Machine-learning estimates, not calculations

Crystal	Theory	Remark	Work of separation [J/m²]
Li₃PO₄(100)/SrMg₂Bi₂(101̄1) junction	ML-predicted r2SCAN+rVV10	-	0.59
LaCuO₃(011̄2)/Nb₃Au(100) junction	ML-predicted r2SCAN+rVV10	-	7.54
SrMg(100)/hexagonal Co(0001) junction	ML-predicted r2SCAN+rVV10	-	2.47
WS₂(0001)/B₆As(011̄2) junction	ML-predicted r2SCAN+rVV10	-	0.84
SnO₂(110)/LiZnN(110) junction	ML-predicted r2SCAN+rVV10	-	1.42
hexagonal La(0001)/PdGa(110) junction	ML-predicted r2SCAN+rVV10	-	2.93
Cu₃Au(111)/Fe₄N(110) junction	ML-predicted r2SCAN+rVV10	-	2.92
Cmcm TiSi2(010) on Fm-3m Pt(111)	ML-predicted r2SCAN+rVV10	-	4.77
InAs(100)/IrAs₃(100) junction	ML-predicted r2SCAN+rVV10	-	1.77
AlAs(110)/AgAlO₂(101̄0) junction	ML-predicted r2SCAN+rVV10	-	1.07
tetragonal MoO₂(100)/Pd₃Te₂(110) junction	ML-predicted r2SCAN+rVV10	-	0.62
MgAg(110)/hexagonal NbN(101̄0) junction	ML-predicted r2SCAN+rVV10	-	1.86
Mo(110) on Li-terminated LiAlO₂(101)	ML-predicted r2SCAN+rVV10	this method failed a lab check: a work of adhesion's change between two substrates	0.9
Mo₂B(101)/Hf(0001) junction	ML-predicted r2SCAN+rVV10	-	5.05
Ni(001) on Si-ended Ti3SiC2(0001) (312 MAX structure)	ML-predicted r2SCAN+rVV10	this method has passed no lab check, and failed one on pairs that react	5.14
Ce(001) on B-ended MoB2(0001) (rhombohedral MoB2 structure)	ML-predicted r2SCAN+rVV10	this method has passed no lab check, and failed one on pairs that react	4.17